# Machine-learning estimates for known or invented materials

We ran ML-r²SCAN+U on SrMn2O4 (space group Pmmn) (at 300 K) and found that its isotopically pure lattice thermal conductivity is 8 W/(m K).

We ran ML-DFT-r2SCAN on the (010) surface of SrSn2O5 (space group P-1) (from the bulk band edges) and found that its ionization energy is 6.4 eV.